{"compound": "triclinic SrSb6Br2O4F14", "space_group": "P-1, #2", "method": "ML-r²SCAN+rVV10", "me* [m₀]": 1.6}
{"compound": "Nb5Si3 on BP(110)", "method": "ML-DFT (r2SCAN)", "interfacial energy [J/m^2]": 1.9}
{"compound": "NbIr on Si(001), with segregated Ba", "method": "ML-DFT (r2SCAN)", "interfacial energy [J/m^2]": 0.2}
{"compound": "monoclinic OH2HgN5", "space_group": "P2_1/c, #14", "method": "ML-r²SCAN+rVV10", "me* [m₀]": 1.2}
{"compound": "a-Ca0.5Si0.5O0.33N0.78", "method": "ML-r²SCAN with HSE06's shift", "remark": "a learned potential made the glass; this method failed a lab check", "predicted Tauc gap [eV]": 4.1}
{"compound": "cubic Cs4Ir2PbAl", "space_group": "P2_13, #198", "method": "ML-DFT (r2SCAN)", "heat of formation [eV/atom]": -0.1}
{"compound": "RhO2 on InAs(001)", "method": "ML-DFT (r2SCAN)", "interfacial energy [J/m^2]": -1.8}
{"compound": "RbTeHAuSF5", "space_group": "R3m", "method": "ML-DFT (r2SCAN)", "effective mass of holes [m₀]": 3}